Estimates, from a fitted model

For each compound: ML-estimated forbidden gap [eV]; ML-estimated bulk modulus B [GPa]; ML-estimated hardness H [GPa]
CaHfP2O8, 6.57 90 7.6
MnSi2N4H2, 4.17 90 9
Eu0.75Ba0.25Er2O4, 3.21 130 9
Fd-3m Si0.026Sn0.008Sb0.1449Ge0.8211, 0.53 61 4.8
Lu0.78Tm0.22VO4, 3.67 140 7.3
EuSb2BiO8, 3.07 130 8
Fm-3m NaCl0.8Br0.2, 7.71 24 0.18
Mn2SiSnSe6, 1.54 36 1.9
BaZn2O2, 2.56 79 4.4
K2SiCl0.1F5.9, 9.22 22 1.1
Ag2Cu2SnS4, 1.22 58 1.6
SnSe0.21S1.79, 1.94 33 2.2
Al0.52Ga0.48N, 4.59 210 17
C6H3OSe2, 1.82 11 2.2
Ca2NdClO4, 3.51 90 4.1
Tm(NaTe)3, 2.00 25 1.1
ZrO5, 3.60 52 4.9
Li1.94Y0.06EuGeS4, 2.55 45 2.4
Li2NiSn3Se8, 0.90 38 1.8
NaCu2NbSe4, 2.07 21 2.2
Sb2MoI2O11, 2.96 51 4.8
GdTlTeS, 1.50 39 1.6
As1.8N0.2S3, 2.34 15 0.56
BrI3O4Sb4, 2.17 26 1.3
Cu0.75Ni0.25La38O58, 4.03 110 6.2
Ba5Al0.7B2.3O9F, 5.24 77 5.2
SrYAg0.95Cu0.05Te3, 1.49 40 1.5
K2CaP4O12, 7.65 37 3.4
Rb2ZnSe2, 3.39 22 0.77
Rb3Bi0.2Sb1.8Br9, 2.40 14 0.54
Ba5.85Cd0.15Ga2SnSe11, 2.04 35 2.4
NaTiCu3O4, 2.09 90 4.9